Machine-learning estimates, not calculations

According to surrogate DFT-HSE06, Se on N's site next to interstitial Li in h-BN [P63/mmc] (remark: shallow levels aren't counted) has a transition level ε(+2/+1) measured from the VBM of 3.18 eV.